Values estimated by a neural network for known or invented materials (not calculations):

[ML-DFT (r2SCAN)] Ca2ThO3 (space group #194): electron-phonon resistivity at 300 K = 45.9 μΩ-cm
[ML-DFT (r2SCAN)] SiS (space group Pm-3m): electron-phonon resistivity at 300 K = 37.1 μΩ-cm
[ML-DFT (r2SCAN)] Hf2OsTl (space group #123): electron-phonon resistivity at 300 K = 26.8 μΩ-cm
[ML-DFT (r2SCAN)] LuScSi (space group #189): electron-phonon resistivity at 300 K = 76 μΩ-cm
[ML-DFT (r2SCAN)] Co8SiGeTe6 (space group #164): electron-phonon resistivity at 300 K = 43.8 μΩ-cm
[ML-DFT (PBEsol)] Ca18GaPd2Rh6 (space group #143): electron-phonon resistivity at 300 K = 58 μΩ-cm
[ML-DFT (PBEsol)] ScF2 (space group Fm-3m): electron-phonon resistivity at 300 K = 52 μΩ-cm
[ML-DFT (r2SCAN)] Sc4Te4Se (space group #12): electron-phonon resistivity at 300 K = 56 μΩ-cm
[ML-DFT (PBEsol)] ScTi2Ga2 (space group #127): electron-phonon resistivity at 300 K = 93 μΩ-cm
[ML-DFT (r2SCAN)] LaNiH4 (space group #63): electron-phonon resistivity at 300 K = 43.3 μΩ-cm
[ML-DFT (r2SCAN)] HoNiC2 (space group Amm2): electron-phonon resistivity at 300 K = 65 μΩ-cm
[ML-DFT (r2SCAN)] HoTiAl (space group P-62m): electron-phonon resistivity at 300 K = 114 μΩ-cm
[ML-DFT (r2SCAN)] SmGe2Pd2 (space group #119): electron-phonon resistivity at 300 K = 20.4 μΩ-cm
[ML-DFT (r2SCAN)] PrRuGa3 (space group #221): electron-phonon resistivity at 300 K = 47 μΩ-cm
[ML-DFT (PBEsol)] V2N (space group #162): electron-phonon resistivity at 300 K = 32.0 μΩ-cm
[ML-DFT (r2SCAN)] DyScMnAg (space group F-43m): electron-phonon resistivity at 300 K = 36.9 μΩ-cm